Learned estimates of DFT results (not first-principles results)

Task: estimate the ML-r2SCAN+rVV10 result for TlAg3S2 in Pbcn.
Answer: estimated band gap 0.95 eV